Approximate values from a learned model for materials that may not exist (not simulated directly):

formula; symmetry; theory; mean interband ε2 from 800 to 2500 nm
As2 P3 Sb1 Y6; C2/m, No. 12; ML-r2SCAN; 7.5
Al5 Ge12 Sn15; Pmma, No. 51; ML-r2SCAN; 13.8